Estimated by a model fitted to DFT

Cmc21 Ag5SbS4(010) on R-3 ZnSnF6(01-12) by ML-estimated r2SCAN+rVV10 -> interface separation energy 0.4 J/m2